Predictions of a model fitted to DFT for materials that may not exist (not simulated directly).

Within ML-r²SCAN+rVV10, monoclinic TiO(001)/tetragonal MgSiAs2(100) (remark: this method failed a lab check) is found to have a work of separation of 1.82 J/m².

Within ML-r²SCAN+rVV10, Pt3Sn(111) in contact with polar orthorhombic hafnia-type HfO2(110) (remark: this method failed a lab check) is found to have a work of separation of 1.55 J/m².

α-Ga(111) on top of tetragonal Ba2ZnN2(001) was studied in ML-r²SCAN+rVV10 with HSE06 band edges (remark: this method failed a lab check), where its electron barrier equals 0.36 eV.

Within ML-r²SCAN with HSE06 band edges, a substitutional Cl impurity at the O site (Cl_O) in Sr2YSbO6 [P2_1/c] (growth conditions giving the lowest defect formation energy) (remark: further charges may be stable) is found to have a formation energy with Fermi level in mid gap of 2.04 eV.

Within ML-r²SCAN+D3, a-Ge32Sb23Se23Te22 (remark: a learned potential made the glass) is found to have a formation energy of -0.01 eV/atom.

Within ML-r²SCAN+rVV10, Sn3O2 [C2221] is found to have an estimated band gap of 0.00 eV.

The (100) surface of CrV2Mn2 [I4/mmm] was studied in ML-r²SCAN, where its work function equals 3.69 eV.

a-Si0.51Sc0.27Sr0.22O1.645 was studied in ML-r²SCAN (remark: a learned potential made the glass), where its formation energy equals -3.25 eV/atom.

Within ML-r²SCAN, IrNb on amorphous HfO2 (remark: a learned potential made the glass; this method failed a lab check) is found to have an effective work function of 3.97 eV.

Within ML-r²SCAN+rVV10 with HSE06 band edges, tetragonal Zr2Ni(110) on top of palmierite-type Ba3V2O8(0001) (remark: this method failed a lab check) is found to have an electron barrier of 0.46 eV.

Within ML-HSE06, MgGaFeTe4 [I-4] is found to have an electronic permittivity of 8.0.

A substitutional La impurity at the Zn site (La_Zn) in Zn3InGaO6 [R3m] was studied in ML-HSE06 (remark: further charges may be stable), where its transition level above valence band (0/-1) equals 3.29 eV.

A Zr interstitial (Zr_i) in ordered Hf0.5Zr0.5O2 [P2_1] (growth conditions giving the lowest defect formation energy) was studied in ML-r²SCAN with HSE06 band edges (remark: further charges may be stable), where its formation energy with Fermi level in mid gap equals 2.25 eV.

Within ML-r²SCAN, Li5AlS4 [Pnma] is found to have a bulk modulus of 38.2 GPa.

Within ML-r²SCAN, the (100) surface of MgAl2 [Fd-3m] is found to have a work function of 3.96 eV.

Ag3S2O7 [P-1] was studied in ML-r²SCANh, where its static dielectric constant equals 8.6.